Surrogate-model predictions

crystal  functional  remark  result
CuPd(110) in contact with orthorhombic perovskite-type CaTiO3(100)  surrogate r2SCAN+rVV10  this method failed a lab check: a work of adhesion's change between two substrates  work of interfacial separation per unit area 1.09 J/m^2
Pm-3m BaNbO3(100) on Pm-3m Pd3Sn(100)  surrogate r2SCAN+rVV10  -  interface separation energy 2.65 J/m^2